Surrogate-model predictions for materials that may not exist (not calculations)

InZnCa6 [I4/mmm, tetragonal] by ML-r2SCAN → ρ 2.53 g/cm^3